Surrogate-model predictions

| Formula | System | Theory | Pair binding energy at total charge +1 [eV] |
|---|---|---|---|
| rhombohedral LaAlO3 | single Sr atom replacing La in the first coordination shell of Be substituting for La | ML-HSE06 | 0.68 |